Values estimated by a neural network (not simulated directly)

Pd8In2La3Se3S4 [Immm] / ML-DFT-HSE06 / predicted band gap 0.00 eV
Ba4ZrP4O16 [P1] / ML-DFT-HSE06 / predicted band gap 6.08 eV
CuTl2CsTe2 [Cmmm] / ML-DFT-HSE06 / predicted band gap 0.69 eV
C15H18O3S [P21] / ML-DFT-HSE06 / predicted band gap 4.71 eV
ordered HgSe0.75S0.25 [P3221] / ML-DFT-HSE06 / predicted band gap 1.75 eV
S16H12 [P21/c] / ML-DFT-HSE06 / predicted band gap 3.50 eV
LaWSbO6 [P63/mmc] / ML-GW (G₀W₀@r²SCAN) / predicted band gap 4.53 eV
Li2MgGeTe3Se [Cc] / ML-GW (G₀W₀@r²SCAN) / predicted band gap 2.43 eV